Machine-learning estimates, not calculations

Formula & Space group & System & Method & E$_{bind}$ for neutral defects (energy cost of separating the pair) [eV] \\
\hline
wurtzite GaN & P63mc & Sn on Ga's site next to interstitial C & surrogate HSE06 hybrid DFT & 0.86 \\